README: all listed values are machine-learned estimates of what the stated method would give and should not be cited as calculations or measurements. Some random noise has been added.

For N at an interstitial site and the Ni_i defect in adjacent positions in the SiGe, ordered as zinc blende (the real alloy is random) lattice, ML-HSE06 gives the neutral binding energy (referenced to the two isolated neutral defects, positive if pairing is favoured) as 1.6 eV.
In this work, the work of separation (relaxed, with the impurity staying on whichever surface gives the lower energy) for the Ir(001)/rutile-type TiO2(100) interface with 1.1e15 N atoms per square centimetre (remark: not checked against measurements) at the ML-r2SCAN level is 0.1 J/m².
Turning to the 1NN complex of an interstitial Ni atom with a single Cu interstitial in TiO2 (P42/mnm), the ML-HSE06 neutral-pair binding energy amounts to about 0.10 eV.
The predicted work of adhesion (energy per area to part the interface into relaxed surfaces, leaving the impurity where the energy is lower) for Bi(0001) deposited over 12.0 S atoms per square nanometre on monoclinic tungsten trioxide-type WO3(001) (remark: not checked against measurements), using ML-r2SCAN, is about 0.0 J/m².
If ML-r2SCAN is used for Cd(0001) on SiC(110) (zinc blende structure) with 1.2e15 Zr atoms per square centimetre trapped beneath the film (remark: not checked against measurements), the resulting work of separation (relaxed separated slabs minus the joined interface, per unit area, with the impurity on its preferred side) is about 2.2 J/m2.
Checked the ML-HSE06 incremental binding energy (separate cluster and interstitial minus the combined complex, all neutral) for the vacancy-centred Ga4V cluster in Ge (Fd-3m) after capturing Mo at an interstitial site and got 2.4 eV.
Note that the ML-HSE06 pair stabilization energy (energy saved by combining two neutral defects into a neutral complex) for a pair of adjacent defects in SiGe comprising a single Al atom replacing Si and one Mn atom in an interstitial position is 1.5 eV.
ML-r2SCAN | the Rh(001)-on-LiNbO3(11-20) (lithium niobate structure) interface carrying H at a dose of 6.1e14 cm^-2 (remark: not checked against measurements) | impurity-modified work of separation | 0.77 J/m²
